Q: What does ML-HSE06 give for Eu(SeO4)(OH) [P2_1/c, monoclinic]?
A: The predicted bandgap energy is 3.46 eV.

Q: What does ML-HSE06 give for CuIn2Ge2N5 [Cmc2_1, orthorhombic]?
A: The predicted bandgap energy is 0.82 eV.

Task: estimate the ML-DD-r²SCANH with spin-orbit coupling result for GeTi3O8 [P2, monoclinic].
Answer: predicted bandgap energy 4.25 eV

Task: estimate the ML-HSE06 result for Ba2Pd(AsO4)2 [C2/m, monoclinic].
Answer: predicted bandgap energy 3.68 eV

Task: estimate the ML-HSE06 result for Sr7HgIr8F48 [P1, triclinic].
Answer: predicted bandgap energy 1.68 eV

Q: What does ML-HSE06 give for AgSe2O5 [C2/c]?
A: The predicted bandgap energy is 1.66 eV.

Q: What does ML-HSE06 give for NaAlAg4Ir2F22 [C2/c]?
A: The predicted bandgap energy is 1.04 eV.

Task: estimate the ML-HSE06 result for In2GeTe4 [I-4, tetragonal].
Answer: predicted bandgap energy 0.98 eV